Machine-learning estimates, not calculations

ML-estimated HSE06 predicts that the P-Al pair (P(Zn)–Al(In)) in monoclinic InGaZnO₄ (space group P2/m, monoclinic) (long-range-ordered alloy) has a binding energy Eb (neutral pair from neutral constituents, positive means attraction) of 0.11 eV.
ML-HSE06 predicts that the Sr-Sr pair (Sr(B)–Sr(B)) in hexagonal BN has a binding energy Eb (neutral pair from neutral constituents, positive means attraction) of 2.3 eV.